Estimates, from a fitted model

For each compound: ML-estimated polycrystalline shear modulus [gigapascals]; ML-estimated highest phonon frequency [cm⁻¹]; ML-estimated θ_D [K]; ML-estimated formation enthalpy [eV/atom]; ML-estimated atomic volume Ω [Å³]
Ta0.94Hf0.06C0.994 [Fm-3m] | 220, 641, 588, -0.75, 11.10
hexagonal Zr₀.₀₇₆₅Nb₀.₆₈₈₅B₂ [P6/mmm, no. 191] | 208, 875, 859, -0.68, 9.09
FeO0.05B0.95 | 134, 796, 724, -0.38, 8.30
Ag₃As | 23.0, 164, 195, 0.03, 17.70
Ag₂GeF₆ | 11.0, 635, 203, -2.02, 13.98
LiZrTe₃AsSe₆ | 14.3, 316, 182, -0.58, 26.4
CrNiRh | 96, 254, 435, -0.07, 12.54
Li₃InP₂ | 38.7, 382, 441, -0.71, 17.66
NaEuFe4As4 | 34.0, 303, 259, -0.49, 17.85
Mn₂AlC | 93, 652, 589, -0.20, 11.31
ordered Ti₂Si₁.₅Ge₀.₅C | 103, 642, 605, -0.63, 13.29
Ti₀.₉₆Sn₀.₀₄C₀.₉₇ | 177, 635, 876, -0.93, 10.85
Mg₁.₉Mn₀.₁Si₀.₄₄Sn₀.₅₅Bi₀.₀₁ | 36.6, 294, 377, -0.24, 22.7
Cs₃InF₆ | 11.6, 455, 184, -2.96, 22.2
SeFe₂O₄ | 36.5, 837, 375, -1.34, 12.54
DyGa2Ni [Cmcm] | 55, 258, 326, -0.68, 17.21